Estimates for ideal, clean interfaces

Formula; Method; Remark; Work of separation [J m-2]
MoO2(100) (P42/mnm) deposited on BaTe2(112) (I4/mcm); surrogate r²SCAN+rVV10; this method failed a lab check: work of separation; 0.6